ML-r²SCAN with HSE06 band edges predicts that interstitial O in BaPt(PO4)2 (space group C2/m) (remark: further charges may be stable) has a (+1/0) level relative to the valence band maximum of 1.05 eV. ML-r²SCAN with HSE06 band edges gives interstitial N in Hf3O3N2 (space group Cm) (remark: further charges may be stable) a (+1/0) level relative to the valence band maximum of 1.32 eV. ML-r²SCAN with HSE06 band edges predicts that a substitutional Mg impurity at the Na site in NaSnO(AsO₄) (space group C2/c) (remark: further charges may be stable) has a (+1/0) level relative to the valence band maximum of 3.92 eV. ML-r²SCAN+rVV10 with HSE06 band edges gives Li at an interstitial site in Pt₂SnS₆ (space group C2/m) (remark: further charges may be stable) a (+1/0) level relative to the valence band maximum of 1.68 eV. ML-r²SCAN with HSE06 band edges gives a substitutional Mg impurity at the Cu site in Tb₃CuSiSe₇ (space group P6₃) (remark: further charges may be stable; 4f levels left out) a (+1/0) level relative to the valence band maximum of 2.32 eV. ML-r²SCAN+rVV10 with HSE06 band edges predicts that Mg on Cu's site in Cu2ZnGeTe3S (space group Cm) (remark: further charges may be stable) has a (+1/0) level relative to the valence band maximum of 0.47 eV. ML-DFT-HSE06 gives Sc on Ba's site in BaAl2O4 (space group P21/c) (remark: further charges may be stable) a (+1/0) level relative to the valence band maximum of 4.96 eV. ML-r²SCAN with HSE06 band edges gives H on O's site in Ba4Ti3O10 (space group Fmm2) (remark: further charges may be stable) a (+1/0) level relative to the valence band maximum of 3.47 eV. ML-DFT-HSE06 predicts that H at an interstitial site in discandium trisulfide (space group Fddd) (remark: further charges may be stable) has a (+1/0) level relative to the valence band maximum of 1.97 eV. ML-r²SCAN with HSE06 band edges predicts that a substitutional Ni impurity at the Sc site in scandium carbodiimide (space group R3̄c) (remark: further charges may be stable) has a (+1/0) level relative to the valence band maximum of 1.04 eV. ML-r²SCAN with HSE06 band edges gives a vacancy on the O sublattice in CaLaInO₄ (space group Pca2₁) (remark: further charges may be stable) a (+1/0) level relative to the valence band maximum of 2.80 eV. ML-r²SCAN with HSE06 band edges predicts that Sr on Ag's site in RbAg2BO3 (space group Pmmn) (remark: further charges may be stable) has a (+1/0) level relative to the valence band maximum of 2.34 eV. ML-DFT-HSE06 gives a substitutional W impurity at the Ta site in indium orthotantalate (space group C2/c) (remark: further charges may be stable) a (+1/0) level relative to the valence band maximum of 3.78 eV. ML-DFT-HSE06 predicts that La on Ca's site in CaAl2O(BO3)2 (space group R-3c) (remark: further charges may be stable) has a (+1/0) level relative to the valence band maximum of 5.90 eV. ML-r²SCAN with HSE06 band edges predicts that a substitutional C impurity at the O site in BaAl₂(P₂O₇)₂ (space group P1̄) (remark: further charges may be stable) has a (+1/0) level relative to the valence band maximum of 3.59 eV. ML-r²SCAN with HSE06 band edges gives La on Hg's site in Cu2HgSiSe4 (space group Pmn21) (remark: further charges may be stable) a (+1/0) level relative to the valence band maximum of 1.04 eV. ML-r²SCAN with HSE06 band edges gives Al on Ga's site in In2GaAlAs4 (space group P2221) (remark: further charges may be stable) a (+1/0) level relative to the valence band maximum of 0.01 eV. ML-DD-RSH-CAM predicts that V on Cu's site in CuCdAlTe3 (space group Cm) (remark: further charges may be stable) has a (+1/0) level relative to the valence band maximum of 1.74 eV. ML-DFT-HSE06 gives a substitutional Se impurity at the As site in BaMg₅As₄ (space group P3̄m1) (remark: further charges may be stable) a (+1/0) level relative to the valence band maximum of 1.38 eV. ML-r²SCAN with HSE06 band edges gives a substitutional Ir impurity at the Cu site in wurtz-stannite Cu₂CdSiSe₄ (remark: further charges may be stable) a (+1/0) level relative to the valence band maximum of 0.64 eV. ML-DFT-HSE06 predicts that a substitutional As impurity at the S site in Mo₂Se₃S (space group P3m1) (remark: further charges may be stable) has a (+1/0) level relative to the valence band maximum of 0.01 eV. ML-r²SCAN with HSE06 band edges gives Zn on the Ta site in Zn₂Ta₂O₇ (space group C2/m) (remark: further charges may be stable) a (+1/0) level relative to the valence band maximum of 1.09 eV. ML-DD-RSH-CAM gives the O self-interstitial in Si₇SnO₁₆ (space group Pbcn) (remark: further charges may be stable) a (+1/0) level relative to the valence band maximum of 2.99 eV. ML-DFT-HSE06 gives Cu on Mg's site in MgO (space group Fm-3m) (remark: further charges may be stable) a (+1/0) level relative to the valence band maximum of 1.33 eV.